Estimated by a model fitted to DFT

anatase TiO2, 1NN complex of Cu occupying one Ti site with Ge on the Ti sublattice by surrogate HSE06 (remark: shallow levels aren't counted) -> +1/0 transition level relative to the CBM (downward) 2.98 eV
β-Ga2O3 [C2/m], Ca occupying one Ga site and substitutional Si on the Ga site side by side by estimated HSE06 (remark: shallow levels aren't counted) -> ε(+1/0) measured down from the conduction band edge 3.65 eV